Values estimated by a neural network for materials that may not exist (not calculations)

With ML-r2SCAN meta-GGA, we obtain for NaPbAs5O9 (space group P21/c) a predicted least direct gap slope with log volume of 1.2 eV. Calculations on triclinic B₃Ga₃Li₆Se₄Te₈ (space group No. 1) with ML-r2SCAN shifted to the HSE06 gap yield a predicted onset above band gap of 0.43 eV. Calculations on orthorhombic Al₉Ba₂Mg₅Pd₈Ru₄ (space group No. 65) with ML-r2SCAN meta-GGA yield a transverse sound speed of 2.6 km/s. With ML-r2SCAN+rVV10 and r2SCAN, we obtain for triclinic AlGaMgSe₂Te₂ (space group No. 1) a hole polaron binding of 30 meV. Calculations on trigonal Ag₇MnPd₄₂Sc₈V₆ (space group No. 156) with ML-r2SCAN meta-GGA yield a states at the Fermi level of 0.49 per eV per atom. Calculations on tetragonal Ba₃Br₂O₅Tm₂ (space group No. 139) with ML-r2SCAN meta-GGA yield a hole mass (in the ab plane) of 1.1 m_e. With ML-r2SCAN meta-GGA, we obtain for orthorhombic Au₂CaFe₆In₈Sn₆ (space group No. 38) a formation energy with spin-orbit coupling of 0.0 eV/atom. Calculations on MnCrAsO6 (space group P42nm) (at 300 K) with ML-r2SCAN+U yield a lattice thermal conductivity (c) of 46 W/(m K). Calculations on Cs6Zn3Sn2As (space group P-1) (at 300 K) with ML-r2SCAN+rVV10 yield a lattice thermal conductivity (c) of 0.32 W/(m K). With ML-r2SCAN+rVV10, we obtain for rhombohedral O₁₀Ta₄Ti (space group No. 160) a cohesive energy with spin-orbit coupling of 7.2 eV/atom. With ML-r2SCAN+rVV10, we obtain for non-crystalline Hf₀.₄₉Zr₀.₂₁Ta₀.₁₆Al₀.₁₄Ox (remark: a learned potential made the glass) a mean bond length of 2.06 Å. Calculations on monoclinic AsCo₂Hf₆P₂ (space group No. 6) with ML-r2SCAN meta-GGA yield a resistivity times mean free path along best axis of 14 ×10⁻¹⁶ Ω m².